Surrogate-model predictions (not simulated directly)

Task: estimate the ML-HSE06 + SOC result for In0.125Ga0.875Sb/In0.125Al0.75Ga0.125As0.875P0.125 on Zn0.625Cd0.375Se(001) (remark: this method failed a lab check).
Answer: hole barrier from the first layer into the second 1.4 eV

Task: estimate the ML-HSE06 + SOC result for the junction between GaAs and SiSn (Sn content 3.125%), strained to GaAs (001) (remark: this method failed a lab check).
Answer: hole barrier from the first layer into the second 0.0 eV

Q: What does ML-HSE06 + SOC give for In0.75Ga0.25As0.25P0.75/In0.3125Al0.6875As0.75P0.25 on InP(110) (remark: this method failed a lab check)?
A: The hole barrier from the first layer into the second is 0.0 eV.

Task: estimate the ML-HSE06 + SOC result for the junction between GaAsSb (Sb content 37.5%) and InP, strained to Ge0.9Sn0.1 (001) (remark: this method failed a lab check).
Answer: hole barrier from the first layer into the second 0.8 eV